Estimated by a model fitted to DFT

monoclinic HfO2 (P21/c), complex of a Fe interstitial defect and a Be interstitial defect | ML-HSE06 hybrid DFT | binding energy Eb (Be_i[2+] + Fe_i[4+] ⇌ (Be_i–Fe_i)[6+], isolated defects minus complex): -1.34 eV